La₆NiGe₂S₁₄ (space group #143), (0001) face by ML-r2SCAN meta-GGA -> ionization potential 5.26 eV
NbVO₅ (space group #82) by ML-r2SCAN meta-GGA -> ε∞ 5.12
Ba₃SbN (space group #194), Ca-on-Ba substitution by ML-r2SCAN+rVV10 with HSE06 band edges (remark: further charges may be stable) -> E(+/0) - E_VBM 0.01 eV
Be3Al3In3As8 (space group R3m), (11-20) surface, from the bulk band edges by ML-r2SCAN+rVV10 -> ionization potential 4.95 eV
Al₂MoO₆ (space group #57), O vacancy (v_{O}) diffusion, ion charge: -2, path: the easiest by ML-r2SCAN on a learned potential's paths -> activation barrier for hopping 1.05 eV
ZnV₂O₆ (space group #12), Cl-on-O substitution, in the growth that favours it most by ML-r2SCAN with HSE06 band edges (remark: further charges may be stable) -> defect formation energy at mid-gap 0.67 eV
ZnGa₂S₄ (space group #25), Mg-on-Ga substitution, in the growth that favours it most by ML-r2SCAN+rVV10 with HSE06 band edges (remark: further charges may be stable) -> defect formation energy at mid-gap 0.34 eV
Y₃Ge₅/GaN (000-1) by ML-r2SCAN meta-GGA -> areal energy density of the interface 0.75 J/m2
BaHf₀.₅Ge₀.₅O₃/PbTiO₃ interface on PbSnO₃(001) by an ML model of a dielectric-dependent hybrid with spin–orbit coupling (remark: this method failed a lab check) -> valence band offset (BaHf₀.₅Ge₀.₅O₃ relative to PbTiO₃) -1.36 eV
fcc Cu, Ru in dilute solid solution by ML-r2SCAN meta-GGA -> dissolution energy from the elemental solute 1.06 eV
BeB₂Se₄ (space group #194), missing B atom by ML-r2SCAN+rVV10 with HSE06 band edges (remark: further charges may be stable) -> E(0/-) - E_VBM 0.64 eV
WRh₆Ge (space group #42) by ML-r2SCAN meta-GGA -> K0 273 GPa